# Machine-learning estimates for possibly hypothetical materials (not simulated directly)

## bilayer LuOCl
ML-r2SCAN+rVV10 results
remark: this method failed a lab check
work of separation: 0.29 J/m²

## bilayer MnAs2O4
ML-r2SCAN+rVV10 results
remark: this method failed a lab check
work of separation: 0.34 J/m²

## BL MnAs2Te4
ML-r2SCAN+rVV10 results
remark: this method failed a lab check
work of separation: 0.33 J/m²

## BL Cd(OH)2
ML-r2SCAN+rVV10 results
remark: this method failed a lab check
work of separation: 0.55 J/m²

## bilayer SiAs
ML-r2SCAN+rVV10 results
remark: this method failed a lab check
work of separation: 0.26 J/m²

## bilayer TiCl5
ML-r2SCAN+rVV10 results
remark: this method failed a lab check
work of separation: 0.19 J/m²

## BL VC6N6H4O2
ML-r2SCAN+rVV10 results
remark: this method failed a lab check
work of separation: 0.31 J/m²

## BL GeIr2S6
ML-r2SCAN+rVV10 results
remark: this method failed a lab check
work of separation: 0.40 J/m²

## BL MnSb2S4
ML-r2SCAN+rVV10 results
remark: this method failed a lab check
work of separation: 0.33 J/m²

## bilayer CrAgP2I6
ML-r2SCAN+rVV10 results
remark: this method failed a lab check
work of separation: 0.22 J/m²

## BL SnBi2S4
ML-r2SCAN+rVV10 results
remark: this method failed a lab check
work of separation: 0.28 J/m²

## BL LiNbCl6
ML-r2SCAN+rVV10 results
remark: this method failed a lab check
work of separation: 0.21 J/m²

## BL LuOBr
ML-r2SCAN+rVV10 results
remark: this method failed a lab check
work of separation: 0.27 J/m²

## BL InNiSe3
ML-r2SCAN+rVV10 results
remark: this method failed a lab check
work of separation: 0.38 J/m²

## BL VTe2
ML-r2SCAN+rVV10 results
remark: this method failed a lab check
work of separation: 0.36 J/m²